Surrogate-model predictions (not first-principles results):

At the ML model of a learned potential level, amorphous La57Si39Ti4 oxide shows a dens. of 4.90 g/cm³.
According to ML-r²SCAN, Ba2LaInO6 in P-1 has an isotope-pure κph at T = 300 K, averaged over directions (BTE, r2SCAN) of 1.24 W/mK.